Predictions of a model fitted to DFT for real and hypothetical materials (not first-principles results)

Calculations on Be2Ge3CN4 (P21) with ML-hybrid DFT (HSE06) yield an energy of formation of -0.46 eV/atom.

Calculations on the (11-21) surface of GdTa3ZnCo2 (P-6) with ML-DFT (r2SCAN) yield an adsorption energy of H by r2SCAN of -1.13 eV.

With ML-hybrid DFT (HSE06), we obtain for Pa2AsOF (P3m1, #156) a predicted band gap of 0.08 eV.

With ML-DFT (r2SCAN), we obtain for Al3Ta3C (Fd-3m, #227) a plasma frequency of 2.66 eV.

With ML-DFT (r2SCAN), we obtain for the (103) surface of TlCa2YBe2O7 (P4/mmm) an ionization energy of 5.18 eV.

Calculations on bilayer HfSiTe with ML-r2SCAN+rVV10 (remark: this method failed a lab check) yield a work of separation of 0.442 J/m².

Calculations on a (20-1) slab of Ta6Si9Ag3Mo2 (Cm, #8) with ML-DFT (r2SCAN) yield a surface energy of 1.70 J/m2.

With ML-r2SCAN with HSE06's shift, we obtain for S0.74Sb0.23Y0.03 glass (remark: a learned potential made the glass; this method failed a lab check) a predicted Tauc gap of 1.79 eV.

With an ML model of the study of a defect (r2SCAN, against HSE06's band edges), we obtain for a N-for-O substitution in RuGa3Y9Nd3O24 (Cc, #9) (remark: further charges may be stable) a defect's formation energy in mid-gap, under the growth that favours it of 2.45 eV.

Calculations on Gd2BRhO6 (P2_1/c, #14) (temperature: 300) with ML-DFT (r2SCAN) yield a mean lattice thermal conductivity with one isotope of each element at 300 K by the Boltzmann equation in r2SCAN of 6.0 W/(m K).

With ML-r2SCAN+rVV10, we obtain for bilayer TiCl2 (remark: this method failed a lab check) a work of separation of 0.198 J/m².

With ML-DFT (r2SCAN), we obtain for a (001) slab of YHfAs (I4/mmm, #139) a work function of 2.47 eV.